1. monoclinic CaGa$_2$Ge$_2$O$_8$ (No. 14), gallium on the germanium site: ML-HSE (remark: further charges may be stable) (0/-) level relative to the valence band maximum 1.43 eV